Properties predicted by machine learning for possibly hypothetical materials:

Au(111)/ML PtS$_2$ by ML-r2SCAN+rVV10 with HSE06 band edges (remark: this method failed a lab check) → Schottky barrier Φ$_n$ 0.85 eV
NiSi$_2$(111)/ML MoS$_2$ by ML-r2SCAN+rVV10 with HSE06 band edges (remark: this method failed a lab check) → Schottky barrier Φ$_n$ 0.50 eV